None of the values below was calculated or measured; each is a machine-learned estimate of what the named method would yield. Some random noise has been added.

The entry for Fe at a site normally held by Si in the first coordination shell of a single N interstitial in SiGe records the ML-predicted HSE06 binding energy (energy released when two neutral defects form a neutral pair) as 1.7 eV.
In the ML-predicted r2SCAN description of NiAl(110) on VSi-ended V3Si(001) (A15 structure) with F at a dose of 3.1e14 cm^-2 between them (remark: not checked against measurements), the interfacial work of separation is 1.7 J/m2.
Checked the ML-predicted r2SCAN bulk-to-interface transfer energy (dopant energy at the best interface site minus that in the semiconductor) for O at an interstitial site at the boundary between Si(111) and a film of K (bcc) (remark: an idealized interface) and got -0.67 eV.
Property: pair binding energy (energy of the isolated neutral defects minus that of the neutral pair); system: the N_O substitutional defect as a nearest neighbour of N on the O sublattice in monoclinic ZrO2; ML-predicted HSE06 value: -0.2 eV.
In this work, the neutral-pair binding energy for substitutional As on the Cd site as a nearest neighbour of substitutional Br on the Te site in zinc-blende CdTe at the ML-predicted HSE06 level is 0.7 eV.
We consider Sn(100) on PdCoO2(01-12) (delafossite structure) with F at a coverage of 2/3 ML trapped beneath the film (remark: this method has passed no lab check, and failed one on pairs that react), for which the ML-predicted r2SCAN+rVV10 relaxed separation work (lower of the values for leaving the impurity on the film or on the substrate) is 1.1 J/m2.
In this work, the interface segregation energy (lowest-energy interface site minus semiconductor bulk site) for Mg on the Si sublattice at the interface of La on Si(110) (remark: an idealized interface) at the ML-predicted r2SCAN level is -3.0 eV.
